strontium silver titanium sulfide (SrAg2TiS4) [I-42m, tetragonal], vanadium at the titanium position, under the most favorable growth conditions for the defect by ML-r2SCAN+rVV10 with HSE06 band edges (remark: further charges may be stable) → formation energy for EF in the middle of the band gap 0.32 eV
Al2TiO5 (aluminum titanate) [Pbam, orthorhombic], bromine at the oxygen position, under the most favorable growth conditions for the defect by ML-r2SCAN with HSE06 band edges (remark: further charges may be stable) → formation energy for EF in the middle of the band gap 1.39 eV
YGaTe3O12 [C2/c], interstitial O, in the growth that favours it most by ML-r2SCAN with HSE06 band edges (remark: further charges may be stable) → formation energy for EF in the middle of the band gap 3.19 eV
calcium niobium zinc telluride (Ca2NbZn2Te3) [P63/mmc, hexagonal], calcium vacancy, under the most favorable growth conditions for the defect by ML-r2SCAN with HSE06 band edges (remark: further charges may be stable) → formation energy for EF in the middle of the band gap 0.42 eV
Hf3TiO8 [P-1], Hf vacancy, in the growth that favours it most by ML-r2SCAN with HSE06 band edges (remark: further charges may be stable) → formation energy for EF in the middle of the band gap 4.02 eV
LaSrAsSe [R3m, rhombohedral], yttrium at the strontium position, under the most favorable growth conditions for the defect by ML-r2SCAN+rVV10 with HSE06 band edges (remark: further charges may be stable) → formation energy for EF in the middle of the band gap -0.41 eV
magnesium beryllium sulfide (MgBe3S4) [R3m, rhombohedral], magnesium vacancy, under the most favorable growth conditions for the defect by ML-r2SCAN with HSE06 band edges (remark: further charges may be stable) → formation energy for EF in the middle of the band gap 0.54 eV
magnesium cadmium telluride (MgCd3Te4) [P-43m, cubic], hydrogen interstitial by an ML model of the study of a defect (r2SCAN+rVV10, against HSE06's band edges) (remark: further charges may be stable) → formation energy of the defect with the Fermi level at mid-gap, under growth conditions that favour it 2.05 eV
Ca10As2N3F5 [P1, triclinic], fluorine interstitial, under the most favorable growth conditions for the defect by ML-r2SCAN with HSE06 band edges (remark: further charges may be stable) → formation energy for EF in the middle of the band gap 0.53 eV
CdH2P2O7 [C2/c, monoclinic], fluorine at the oxygen position, under the most favorable growth conditions for the defect by ML-r2SCAN with HSE06 band edges (remark: further charges may be stable) → formation energy for EF in the middle of the band gap 0.79 eV
GaBa2GeP [P21/m, monoclinic], antisite phosphorus on the germanium sublattice, under the most favorable growth conditions for the defect by ML-r2SCAN+rVV10 with HSE06 band edges (remark: further charges may be stable) → formation energy for EF in the middle of the band gap 0.29 eV
CuBaSeF [P4/nmm, tetragonal], arsenic at the selenium position, under the most favorable growth conditions for the defect by ML-r2SCAN with HSE06 band edges (remark: further charges may be stable) → formation energy for EF in the middle of the band gap 0.96 eV
Li2CaSn2Te4 [R-3m], interstitial H by an ML model of the study of a defect (r2SCAN, against HSE06's band edges) (remark: further charges may be stable) → formation energy of the defect with the Fermi level at mid-gap, under growth conditions that favour it 1.52 eV
Ra2SrO3 [Immm], Ra on Sr's site, in the growth that favours it most by ML-r2SCAN with HSE06 band edges (remark: further charges may be stable) → formation energy for EF in the middle of the band gap 0.09 eV
magnesium cadmium oxide (MgCd2O3) [P-3m1, trigonal], manganese at the magnesium position by an ML model of the study of a defect (r2SCAN, against HSE06's band edges) (remark: further charges may be stable) → formation energy of the defect with the Fermi level at mid-gap, under growth conditions that favour it -1.29 eV
MgBiYSiO6 [Pc, monoclinic], sodium interstitial by an ML model of the study of a defect (r2SCAN, against HSE06's band edges, with one trapped carrier's self-interaction removed) (remark: further charges may be stable) → formation energy of the defect with the Fermi level at mid-gap, under growth conditions that favour it 4.58 eV
Al2Li5Na3Cs4As6 [Cmce, orthorhombic], tin at the aluminum position, under the most favorable growth conditions for the defect by ML-r2SCAN+rVV10 with HSE06 band edges (remark: further charges may be stable) → formation energy for EF in the middle of the band gap 0.50 eV
gallium indium antimonide (GaIn4Sb5) [Imm2, orthorhombic], gallium vacancy, under the most favorable growth conditions for the defect by ML-r2SCAN+rVV10 with HSE06 band edges (remark: further charges may be stable) → formation energy for EF in the middle of the band gap 1.85 eV
CoGeTe [Pbca, orthorhombic], nitrogen at the tellurium position, under the most favorable growth conditions for the defect by ML-r2SCAN with HSE06 band edges (remark: further charges may be stable) → formation energy for EF in the middle of the band gap 4.79 eV
W4B4Se11S [P-3m1], Sn on Se's site, in the growth that favours it most by ML-r2SCAN+rVV10 with HSE06 band edges (remark: further charges may be stable) → formation energy for EF in the middle of the band gap 2.60 eV
FrBiS2 [R-3m], F on S's site, in the growth that favours it most by ML-r2SCAN with HSE06 band edges (remark: further charges may be stable) → formation energy for EF in the middle of the band gap 0.07 eV
Sc2S3 [R-3m], S vacancy by an ML model of the study of a defect (r2SCAN+rVV10, against HSE06's band edges) (remark: further charges may be stable) → formation energy of the defect with the Fermi level at mid-gap, under growth conditions that favour it 1.21 eV
strontium hafnium tin oxide (Sr4Hf3SnO12) [P-1, triclinic], hydrogen interstitial, under the most favorable growth conditions for the defect by ML-r2SCAN with HSE06 band edges (remark: further charges may be stable) → formation energy for EF in the middle of the band gap 1.17 eV
InSb3Te6 [Cm], interstitial Sb, in the growth that favours it most by ML-r2SCAN+rVV10 with HSE06 band edges (remark: further charges may be stable) → formation energy for EF in the middle of the band gap 1.47 eV